Values estimated by a neural network for known or invented materials

Q: What does ML-r2SCAN+rVV10 give for cubic BaF2(111) on a monoclinic Zn3Mo2O9(001) substrate (remark: this method failed a lab check)?
A: The ideal work of separation (W_sep) is 0.7 J/m².

Q: What does ML-r2SCAN+rVV10 give for orthorhombic RuB2(100) on a hexagonal Li3P(0001) substrate, fit 2 (remark: this method failed a lab check)?
A: The ideal work of separation (W_sep) is 1.4 J/m².

Q: What does ML-r2SCAN+rVV10 give for orthorhombic LaLuO3(100) on a tetragonal Ni2B(101) substrate (remark: this method failed a lab check)?
A: The ideal work of separation (W_sep) is 2.0 J/m².

Task: estimate the ML-r2SCAN+rVV10 result for cubic Au(111) on a tetragonal TiSb2(112) substrate (remark: this method failed a lab check).
Answer: ideal work of separation (W_sep) 1.8 J/m²

Q: What does ML-r2SCAN+rVV10 give for cubic YPt3(111) on a cubic TbHg(100) substrate (remark: this method failed a lab check)?
A: The ideal work of separation (W_sep) is 3.8 J/m².

Q: What does ML-r2SCAN+rVV10 give for Fm-3m Co(111) on F-43m AlSb(110) (remark: this method failed a lab check)?
A: The ideal work of separation (W_sep) is 2.1 J/m².

Q: What does ML-r2SCAN+rVV10 give for P-6m2 NbN(10-12) on Pm-3m BaSnO3(100), fit 3 (remark: this method failed a lab check)?
A: The ideal work of separation (W_sep) is 3.7 J/m².

Task: estimate the ML-r2SCAN+rVV10 result for Fm-3m Rh2P(110) on F-43m CuI(100) (remark: this method failed a lab check).
Answer: ideal work of separation (W_sep) 1.2 J/m²

Task: estimate the ML-r2SCAN+rVV10 result for rhombohedral KNdTe2(0001) on a cubic GaAs(111)B substrate (remark: this method failed a lab check).
Answer: ideal work of separation (W_sep) 0.6 J/m²

Q: What does ML-r2SCAN+rVV10 give for tetragonal NbP(001) on an orthorhombic In4Se3(010) substrate (remark: this method failed a lab check)?
A: The ideal work of separation (W_sep) is 2.1 J/m².

Task: estimate the ML-r2SCAN+rVV10 result for orthorhombic Na2PtO2(001) on a tetragonal HfSiO4(100) substrate (remark: this method failed a lab check).
Answer: ideal work of separation (W_sep) 0.8 J/m²

Task: estimate the ML-r2SCAN+rVV10 result for cubic Nb3Te(100) on an orthorhombic ScAlO3(001) substrate (remark: this method failed a lab check).
Answer: ideal work of separation (W_sep) 2.1 J/m²

Task: estimate the ML-r2SCAN+rVV10 result for F-43m GaSb(110) on Pm-3m FeCo(110) (remark: this method failed a lab check).
Answer: ideal work of separation (W_sep) 2.3 J/m²

Q: What does ML-r2SCAN+rVV10 give for Fm-3m Cu(100) on P3221 SiO2(10-11), fit 2 (remark: this method failed a lab check)?
A: The ideal work of separation (W_sep) is 1.9 J/m².

Q: What does ML-r2SCAN+rVV10 give for rhombohedral B13C2(0001) on a cubic BaZrO3(100) substrate (remark: this method failed a lab check)?
A: The ideal work of separation (W_sep) is 2.3 J/m².

Task: estimate the ML-r2SCAN+rVV10 result for monoclinic MgWO4(11-1) on a hexagonal PtSn(10-10) substrate, fit 3 (remark: this method failed a lab check).
Answer: ideal work of separation (W_sep) 0.6 J/m²

Q: What does ML-r2SCAN+rVV10 give for hexagonal BaAgP(10-12) on a rhombohedral Sr2NBr(10-14) substrate (remark: this method failed a lab check)?
A: The ideal work of separation (W_sep) is 0.8 J/m².

Task: estimate the ML-r2SCAN+rVV10 result for cubic InSb(100) on a tetragonal Ca4P2O(001) substrate (remark: this method failed a lab check).
Answer: ideal work of separation (W_sep) 0.8 J/m²

Q: What does ML-r2SCAN+rVV10 give for Fm-3m TaC(100) on Fm-3m CaS(100), fit 2 (remark: this method failed a lab check)?
A: The ideal work of separation (W_sep) is 0.7 J/m².

Task: estimate the ML-r2SCAN+rVV10 result for hexagonal ZnS(10-10) [4H polytype] on a cubic SrTiO3(100) substrate (remark: this method failed a lab check).
Answer: ideal work of separation (W_sep) 0.8 J/m²

Q: What does ML-r2SCAN+rVV10 give for cubic SrSe(100) on a trigonal SrZn2P2(0001) substrate (remark: this method failed a lab check)?
A: The ideal work of separation (W_sep) is 0.7 J/m².

Task: estimate the ML-r2SCAN+rVV10 result for I-42m Zr3GeO8(101) on Fd-3m Si(100), fit 2 (remark: this method failed a lab check).
Answer: ideal work of separation (W_sep) 1.7 J/m²

Task: estimate the ML-r2SCAN+rVV10 result for tetragonal NbAs(001) on a cubic Pd(100) substrate (remark: this method failed a lab check).
Answer: ideal work of separation (W_sep) 5.0 J/m²

Task: estimate the ML-r2SCAN+rVV10 result for hexagonal Tb(0001) on a rhombohedral CdCN2(01-12) substrate (remark: this method failed a lab check).
Answer: ideal work of separation (W_sep) 2.5 J/m²